Compound, Symmetry, Case, Method, Remark, Transition level above valence band (+1/0) [eV]
monoclinic Cd₃Se₂O, Cc, antisite oxygen on the cadmium sublattice (O_Cd), ML-DD-RSH-CAM, further charges may be stable, 0.84
rhombohedral Li₄SrP₂, R3̄m, phosphorus vacancy (V_P), ML-DD-RSH-CAM, further charges may be stable, 1.90
monoclinic Sr₆Pd₅O₁₅, C2, oxygen-site bromine (Br_O), ML-HSE06, further charges may be stable, 1.34
monoclinic LiInF₄, P2/c, fluorine vacancy (V_F), ML-HSE06, further charges may be stable, 5.43